Estimates, from a fitted model

# ML-estimated band gap [eV]; ML-estimated θ_D [kelvins]
Tb3Co2I13 | 2.29, 121
Se₀.₀₁S₀.₉₉Al | 2.71, 342
TlAl0.75Ga0.25Te2 | 1.20, 150
RbZrAgS3 | 1.82, 220
Cs₃Ga₂As₃ | 1.14, 148
K₃LaCl₆ | 6.43, 195
La₀.₅₇Y₀.₄₃H₃ | 2.22, 428
LiY2Ag3Se5 | 1.81, 218
InCuSnSe4 | 1.06, 202
Gd4Ti(SO)4 | 1.11, 326
KAl₀.₉₇Sc₀.₀₃Si₂O₆ | 7.60, 597
SbI | 0.94, 125
GeLa₂S₄ | 2.33, 278
BeS₀.₁₁Se₀.₈₉ | 3.88, 458
Mg₀.₇Mn₀.₃BiAsO₅ | 2.87, 349
Sn0.92Ge0.08S | 1.16, 223
Cs₈BaZr₂Al₂Te₁₂ | 1.71, 122
CsBi₃Se₂O₁₁ | 3.24, 239
Ag₀.₃Li₀.₇YbSeO | 1.68, 259
NdHSeO₅ | 4.86, 354
Al₂H₃As₃O₉ | 5.34, 401
EuN₆O₁₀ | 2.55, 239
Hg₀.₆₄Zn₀.₃₆Se | 0.60, 175
Cs₂ZnO₂ | 3.82, 180
KNaZn2Te3 | 2.14, 166
Ba₂InBiTe₅ | 1.18, 160
PrGdSe₃ | 1.49, 228
MgPtW0.02Te0.98O6 | 2.61, 463
Cu2ZnSnS0.43Se3.57 | 1.06, 253
Br₆Pb₄Se₀.₂₅S₀.₇₅ | 2.66, 123
CsBBaSe₃ (Cmcm) | 2.80, 138
O₀.₈₄Mn₀.₁₆ | 1.76, 231